Calculated results with some random noise added

With approximate HSE, we obtain for S on O's site next to Ta on Hf's site in monoclinic HfO2 (P21/c) (remark: the host may rearrange around S_O–Ta_Hf(+7); S_O–Ta_Hf(+7) may not be converged; S_O–Ta_Hf(+5) may not be converged; the host may rearrange around S_O–Ta_Hf(+5); a level of S_O–Ta_Hf may be missing) a transition level below conduction band (+7/+5) of 4.78 eV. With approximate HSE, we obtain for the Li_{Ga}–Sn_{Ga} pair in β-Ga2O3 a transition level below conduction band (+2/+1) of 2.94 eV. Calculations on the Ga_{Al}–Mg_{Al} pair in α-Al2O3 (R-3c) with approximate HSE (remark: some electrons of Ga_Al–Mg_Al(-3) may be the host's own) yield a transition level below conduction band (-1/-3) of 0.63 eV. Calculations on C on Ga's site next to interstitial N in wurtzite GaN (P63mc) with approximate HSE yield a transition level below conduction band (+3/+2) of 2.2 eV.